Surrogate-model predictions

crystal & functional & remark & work of separation [J/m²] \\
\hline
fcc Au(100)/tetragonal Ca$_2$ZnN$_2$(001) & surrogate r2SCAN+rVV10 & this method failed a lab check: work of separation & 1.1 \\
tetragonal TeO$_2$(101)/orthorhombic Rb$_2$ZnCl$_4$(001) & surrogate r2SCAN+rVV10 & - & 0.3 \\